Within ML-r2SCAN+rVV10 with HSE06 band edges, P on S's site in InPbS3 [C2/m] (remark: further charges may be stable) is found to have a transition level above valence band (+1/0) of 0.32 eV. Bi2SrSe4 [R-3m] (carriers: holes) was studied in ML-HSE06 with spin-orbit coupling where it matters, averaged at 300 K, where its mean hole mass in HSE06 equals 0.56 mₑ. Within ML-r2SCAN+rVV10 with HSE06 band edges, a L12 ThRh3(100)/orthorhombic Ca2SiO4(010) Schottky contact (remark: this method failed a lab check) is found to have an electron barrier of 1.99 eV. Within ML-r²SCAN, GeAs2 [Pbam] is found to have a mean lattice thermal conductivity with one isotope of each element at 300 K by the Boltzmann equation in r2SCAN of 10.6 W/(m K). ZrMgCl6 [I-4] was studied in ML-HSE, where its electronic permittivity equals 3.07. Within an ML model of a dielectric-dependent hybrid + spin-orbit coupling, a NaNbO3/Sr0.5Pb0.5Hf0.5Ti0.5O3 heterostructure, strained to Sr0.5Ca0.5Zr0.5Ti0.5O3 (001) (remark: this method failed a lab check) is found to have a hole barrier from the first layer into the second of -0.94 eV. a-Ta0.77Bi0.23O2.27 was studied in ML-r2SCAN+rVV10 (remark: a learned potential made the glass), where its formation energy equals -2.75 eV/atom. a PbFCl-type BaHBr(001)/orthorhombic SrHfO3(101) heterostructure, lattice match 2 was studied in ML-r2SCAN+rVV10 with HSE06 band edges, where its valence offset (film less substrate) equals 0.93 eV.